# Predictions of a model fitted to DFT for possibly hypothetical materials

Crystal	Space group	System	Method	Remark	Result
orthorhombic Pb2O3	Pmn21	-	ML-DFT-r2SCAN	-	hole mass 1.82 m₀
rhombohedral SrZn2As2O8	R-3	point defect V(O)⁰, O-rich	ML-DFT-PBEsol	-	formation energy E_f 1.97 eV
Re in Ta at 650 K	-	-	ML-DFT-r2SCAN	-	GB segregation free energy -0.14 eV
Ge(111)/YAg interface	-	-	ML-r²SCAN with HSE06 band edges	this method failed a lab check	barrier height ΦBn 0.34 eV
(001) orthorhombic Pd3Sr2 surface	Cmce	-	ML-DFT-r2SCAN	-	surface energy σ 0.88 J/m²
trigonal BiGaS3	P3c1	-	ML-DFT-HSE06	-	predicted energy band gap 1.77 eV
monoclinic W7MnSi16O48	C2	-	ML-r²SCAN+U and HSE06	-	ε(0) 7.2
C in hcp Co at 400 K	-	-	ML-DFT-r2SCAN	-	GB segregation free energy -0.58 eV
(001) orthorhombic ZrHf2C3 surface	Pnnm	-	ML-RPBE	-	ΔE_H (RPBE) -0.43 eV
In2GaAlAs4	Pc	at 300 K	ML-r²SCAN+rVV10	-	isotopically pure lattice thermal conductivity 15.4 W/mK
trigonal Cu3Sc4Ge6SbTe16P2	P-3c1	-	ML-DFT-r2SCAN	-	r2SCAN-calculated ε_inf 15.3
a-Ti0.38Hf0.36Al0.26O1.87	-	-	ML-r²SCAN+rVV10	a learned potential made the glass	energy of formation -3.45 eV/atom
triclinic MnSO4·5H2O	P-1	-	ML-DFT-HSE06	-	predicted energy band gap 5.30 eV
PuI2Cl	Immm	-	ML-r²SCAN+rVV10	-	me* 8.2 m₀
monolayer GaTe on TaN(110)	-	-	ML-r²SCAN+rVV10	-	ideal work of separation (unrelaxed) 1.56 J/m²
BaxPb1−xTiO3 (x = 0.5)/SrSnO3 heterojunction, coherently strained to (001)-oriented K0.5Ag0.5TaO3	-	-	an ML model of a dielectric-dependent hybrid+SOC	this method failed a lab check	Ev(first layer) - Ev(second layer) 1.61 eV
BaxPb1−xHfO3 (x = 0.5)/PbSnxTi1−xO3 (x = 0.5) heterojunction, coherently strained to (001)-oriented LaAlO3	-	-	an ML model of a dielectric-dependent hybrid+SOC	this method failed a lab check	Ev(first layer) - Ev(second layer) -0.17 eV
Hf4Au2Ca3O8Se2	I4/mmm	-	ML-DFT-r2SCAN	-	bulk modulus B0 108 GPa
Cd(0001)–antifluorite-structured Li2O(111) interface	-	-	ML-r²SCAN+rVV10 with HSE06 band edges	-	barrier height ΦBn 4.73 eV
Ca(111)–Sr-terminated cubic perovskite-structured SrVO3(001) interface	-	-	ML-r²SCAN+rVV10	this method failed a lab check	interfacial work of separation 1.30 J/m²
trigonal Nb3SeI7	P3m1	point defect V(Nb)	ML-DFT-HSE06	further charges may be stable	acceptor ionization energy (0/-) 0.75 eV
hexagonal CuY2PO2	P63/mmc	temperature: 300	ML-DFT-r2SCAN	-	average lattice thermal conductivity κL at 300 K without isotope scattering (Boltzmann transport equation, r2SCAN) 8.5 W/mK
P63/mmc Er(10-10) on I-43m Ca4Al6O13(100)	-	-	ML-r²SCAN+rVV10 with HSE06 band edges	this method failed a lab check; 4f levels left out	barrier height ΦBn 0.60 eV
monoclinic Ca2LaC3O9F	P21/m	-	ML-DFT-r2SCAN	-	r2SCAN-calculated ε_inf 2.88